Predictions of a model fitted to DFT for possibly hypothetical materials (not simulated directly):

With ML-r²SCAN, we obtain for Mn-doped Cu at 500 K a free energy of segregation to grain boundaries of -0.24 eV.
With ML-r²SCAN with HSE06 band edges, we obtain for MgIr2 in contact with InAs (110) (remark: this method failed a lab check) an electron barrier of -0.49 eV.
Calculations on YScGe [I4/mmm] with ML-GGA-PBEsol yield a phonon-limited resistivity at 300 K of 70 μΩ cm.
With ML-r²SCAN+U and HSE06, we obtain for NaCr3O8 [C2/m] an electronic permittivity of 3.84.
With ML-r²SCAN, we obtain for a TiPt gate electrode on HfO2 (remark: a learned potential made the glass) a unrelaxed work of separation of 3.36 J/m².
Calculations on SrMgAg4In2 [Pmm2] with ML-r²SCAN yield a plasma frequency of 5.20 eV.
Calculations on amorphous Si46Ta38Bi16 oxide with ML-r²SCAN+rVV10 (remark: a learned potential made the glass) yield a density of 5.34 g/cm³.
Calculations on the (110) surface of SrHf2O5 [P21] with ML-r²SCAN yield a surface energy of 1.19 J/m2.
With ML-r²SCAN, we obtain for BaSiF6 [F-43m] (remark: without LO-TO splitting) a highest zone-center phonon frequency of 741 cm-1.
With ML-DD-r²SCANH with spin-orbit coupling, we obtain for Po3TiO8 [P2_1] an estimated band gap of 3.88 eV.
With ML-r²SCAN+U, we obtain for Na2CaPuO4 [P2/m] a shear modulus of 48.6 GPa.
With ML-r²SCAN+rVV10, we obtain for ordered Rb2ZnSn2Te0.5S3.5 [P-1] a mean electron effective mass of 0.65 m_e.
With ML-r²SCAN, we obtain for LaScNi2Zn [P4/mmm] a plasma frequency of 4.03 eV.
With ML-r²SCAN, we obtain for the (100) surface plane of Sr3Ga3N5 [C2/c] an ionization energy of 2.52 eV.
Calculations on the (001) surface plane of Al6InGe3Te5O3 [I-42d] (from the bulk band edges) with ML-HSE yield an ionization energy of 4.94 eV.
With an ML model of the study of adsorption in HSE06 (starting from r²SCAN's structures), we obtain for the (110) surface plane of RuNi2Zn9 [I4/mmm] an adsorption energy of C by HSE06 of 3.13 eV.
Calculations on Sr4AuZn3 [Pmm2] with ML-r²SCAN (remark: without LO-TO splitting) yield a highest zone-center phonon frequency of 158 cm-1.
Calculations on ordered Zn5In0.5Ga1.5O8 [P2/m] with ML-r²SCAN yield a bulk modulus of 160 GPa.
Calculations on amorphous Ta84Bi16 oxide with ML-r²SCAN+rVV10 (remark: a learned potential made the glass) yield a density of 7.80 g/cm³.
With ML-r²SCAN, we obtain for RuB2 on ZnS(110) an interface energy of 1.73 J/m².
Calculations on an isolated Bi impurity in Sc [R-3m] with ML-r²SCAN+rVV10 yield a heat of solution from its element of -1.62 eV.
Calculations on Sc5Ga5Ni3B2Pt5 [P-6m2] with ML-GGA-PBEsol yield a shear modulus of 59 GPa.
With ML-r²SCAN, we obtain for Ba3Cu2O5 [Immm] (at 300 K) an isotopically pure lattice thermal conductivity of 4.8 W/(m K).
With ML-r²SCAN+rVV10, we obtain for the (01-1) surface of Ga4Si3Sb6As [P-1] a surface energy of 0.73 J/m2.